Machine-learning estimates, not calculations

- Fm-3m Ir(110) on I4/m CsAgO(110): ML-r²SCAN+rVV10 (remark: this method failed a lab check: work of separation) ideal work of separation 1.1 J m⁻²
- film of orthorhombic ruthenium diphosphide (010) on tetragonal copper indium diselenide (103): ML-r²SCAN+rVV10 ideal work of separation 1.22 J m⁻²
- film of tetragonal calcium molybdate (001) on α-CdP$_{2}$(100): ML-r²SCAN+rVV10 ideal work of separation 0.62 J m⁻²
- film of γ′-Cu$_{3}$Al(021) on orthorhombic Ag$_{3}$Sn(100): ML-r²SCAN+rVV10 ideal work of separation 2.22 J m⁻²
- film of β-Mn-type Mo$_{3}$Al$_{2}$C(100) on cubic V$_{3}$Sn(100): ML-r²SCAN+rVV10 ideal work of separation 4.87 J m⁻²
- film of indium monoselenide (0001) [P6$_{3}$/mmc] on hexagonal praseodymium bromide (10$\bar{1}$0): ML-r²SCAN+rVV10 ideal work of separation 0.16 J m⁻²
- film of rutile iridium oxide (100) on hexagonal Mo$_{2}$GaC(0001): ML-r²SCAN+rVV10 ideal work of separation 4.66 J m⁻²
- R-3m B6As(0001) on P63/mmc MoS2(0001): ML-r²SCAN+rVV10 ideal work of separation 1.41 J m⁻²